Machine-learning estimates, not calculations

At the ML-predicted r2SCAN+rVV10 level, fcc Cu (111) grown on rhombohedral RbTmO$_2$ (0001) (remark: this method failed a lab check: work of separation) shows a work of interfacial separation of 0.4 J m⁻².
According to ML-predicted r2SCAN+rVV10, Fm-3m Co2MnSn(100) on Cmcm BaZnOS(010) (remark: this method failed a lab check: work of separation) has a work of interfacial separation of 1.5 J m⁻².
According to ML-predicted r2SCAN+rVV10, I4/m Ti5Te4(110) on P42/mnm MgF2(100) (remark: this method failed a lab check: work of separation) has a work of interfacial separation of 0.3 J m⁻².
At the ML-predicted r2SCAN+rVV10 level, the Nd2O2S(0001) [P-3m1]/Rb2PtCl6(111) [Fm-3m] interface shows a work of interfacial separation of 0.6 J m⁻².
At the ML-predicted r2SCAN+rVV10 level, R3m NiS(02-21) on P42/mnm SnO2(110) (remark: this method failed a lab check: work of separation) shows a work of interfacial separation of 0.9 J m⁻².
At the ML-predicted r2SCAN+rVV10 level, bcc Mo (110) grown on hexagonal Mo$_2$GaC (10$\bar{1}$0) shows a work of interfacial separation of 3.2 J m⁻².
According to ML-predicted r2SCAN+rVV10, CsCl-type PrCd (111) grown on cubic Pd$_3$Sn (100) has a work of interfacial separation of 3.3 J m⁻².
At the ML-predicted r2SCAN+rVV10 level, Ca (111)/Ta-ended TaN (0001) (ε-TaN type) (remark: this method has passed no lab check, and failed one on pairs that react) shows a work of separation (WoS) of 3 J m⁻².
At the ML-predicted r2SCAN+rVV10 level, L12 VRh$_3$ (111) grown on bcc Nb (111) shows a work of interfacial separation of 4.4 J m⁻².
According to ML-predicted r2SCAN+rVV10, rock-salt InTe (100) grown on cubic LaMg$_2$ (100) has a work of interfacial separation of 2.1 J m⁻².
According to ML-predicted r2SCAN+rVV10, Ibam Ti6Ge5(011) on P-3m1 BaMg2Bi2(10-11) (remark: this method failed a lab check: work of separation) has a work of interfacial separation of 1.3 J m⁻².
At the ML-predicted r2SCAN+rVV10 level, F-43m ScNiBi(100) on I-42d CdSiAs2(101) shows a work of interfacial separation of 1.2 J m⁻².
According to ML-predicted r2SCAN+rVV10, Hf(0001) on Pd2Si(10−11) (Fe2P structure) (remark: this method has passed no lab check, and failed one on pairs that react) has a work of separation (WoS) of 3.9 J m⁻².
According to ML-predicted r2SCAN+rVV10, tetragonal Co$_2$B (101) grown on rhombohedral ZnSnF$_6$ (01$\bar{1}$2) (remark: this method failed a lab check: work of separation) has a work of interfacial separation of 0.8 J m⁻².
According to ML-predicted r2SCAN+rVV10, monoclinic Pt$_3$Si (110) grown on cubic InSb (100) (remark: this method failed a lab check: work of separation) has a work of interfacial separation of 1.8 J m⁻².
At the ML-predicted r2SCAN+rVV10 level, orthorhombic Ag$_2$GeS$_3$ (010) grown on rhombohedral YI$_3$ (0001) shows a work of interfacial separation of 0.2 J m⁻².
According to ML-predicted r2SCAN+rVV10, α-Pt$_2$Si (100) grown on rock-salt LiH (100) (remark: this method failed a lab check: work of separation) has a work of interfacial separation of 1.2 J m⁻².
At the ML-predicted r2SCAN+rVV10 level, Fm-3m Al(111) on P-4m2 InGaP2(112) [zincblende (110)] (remark: this method failed a lab check: work of separation) shows a work of interfacial separation of 1 J m⁻².
According to ML-predicted r2SCAN+rVV10, tetragonal PdHg (101) grown on tetragonal ZrSiSe (001) has a work of interfacial separation of 0.7 J m⁻².
According to ML-predicted r2SCAN+rVV10, hexagonal Ni$_3$N (0001) grown on rhombohedral Ni$_3$S$_2$ (10$\bar{1}$1) has a work of interfacial separation of 2.8 J m⁻².
At the ML-predicted r2SCAN+rVV10 level, cubic AcH$_2$ (110) grown on antiperovskite Sr$_3$BiN (110) (remark: this method failed a lab check: work of separation) shows a work of interfacial separation of 1.1 J m⁻².
According to ML-predicted r2SCAN+rVV10, tetragonal CuAu (110) grown on tetragonal Nb$_3$B$_2$ (100) has a work of interfacial separation of 3.5 J m⁻².
According to ML-predicted r2SCAN+rVV10, orthorhombic PbZrO$_3$ (001) grown on loellingite FeAs$_2$ (101) has a work of interfacial separation of 1.2 J m⁻².
At the ML-predicted r2SCAN+rVV10 level, tetragonal YB$_4$ (001) grown on tetragonal Fe$_2$B (001) shows a work of interfacial separation of 4.6 J m⁻².
According to ML-predicted r2SCAN+rVV10, cubic LaMg$_2$ (100) grown on hexagonal Pt$_2$B (0001) has a work of interfacial separation of 3.3 J m⁻².
According to ML-predicted r2SCAN+rVV10, Fm-3m ThGe(100) on P4/nmm AcOBr(001) (remark: this method failed a lab check: work of separation) has a work of interfacial separation of 0.6 J m⁻².
According to ML-predicted r2SCAN+rVV10, Ni (111)/fluorite-structured PbF$_2$ (111) (remark: this method failed a lab check: a work of adhesion's change between two substrates) has a work of separation (WoS) of 0.8 J m⁻².
At the ML-predicted r2SCAN+rVV10 level, cubic CdS (110) grown on cubic KMgF$_3$ (100) shows a work of interfacial separation of 0.4 J m⁻².
At the ML-predicted r2SCAN+rVV10 level, tetragonal V$_5$Si$_3$ (110) grown on cubic BaS (100) (remark: this method failed a lab check: work of separation) shows a work of interfacial separation of 1.2 J m⁻².
At the ML-predicted r2SCAN+rVV10 level, orthorhombic Cu$_2$GeTe$_3$ (010) grown on orthorhombic Y$_4$C$_5$ (110) shows a work of interfacial separation of 1.3 J m⁻².
At the ML-predicted r2SCAN+rVV10 level, tetragonal Ti$_5$Si$_4$ (101) grown on monoclinic Pt$_5$Se$_4$ (001) shows a work of interfacial separation of 2.4 J m⁻².
According to ML-predicted r2SCAN+rVV10, cubic BaZrO$_3$ (100) grown on monoclinic Ba$_2$ZnO$_3$ (001) has a work of interfacial separation of 1.6 J m⁻².